These calculated values have been blurred a little, so none is exact

monoclinic HfO2, Sr-on-Hf substitution in the first coordination shell of an extra H atom between lattice sites by approximate HSE06 => -1/-3 thermodynamic level (from VBM) 4.51 eV
3C-SiC [F-43m], nearest-neighbour pair of the V_Si defect and an empty C lattice site by approximate HSE06 => transition level for +1/0 relative to the VBM 1.12 eV
SiGe, ordered as zinc blende (the real alloy is random), Sn on Ge's site next to a vacancy of Si by approximate HSE06 => thermodynamic charge transition level (-1/-2) from the valence band 0.93 eV
silicon, interstitial Ni paired with substitutional S on the Si site at nearest-neighbour distance by approximate HSE06 => transition level above valence band (+2/+1) 0.62 eV